Surrogate-model predictions

surrogate HSE run on zinc-blende ZnSe (F-43m), Y on Zn's site next to interstitial Cu finished: association energy (Y_Zn^+ + Cu_i^+ ⇌ (Y_Zn-Cu_i)^2+, > 0 is attractive) = -0.2 eV
ML-HSE run on beta-Ga2O3 (C2/m), Al-on-Ga substitution paired with a P-on-O substitution finished: association energy (Al_Ga^0 + P_O^5+ + h⁺ ⇌ (Al_Ga-P_O)^6+, > 0 is attractive) = 0.13 eV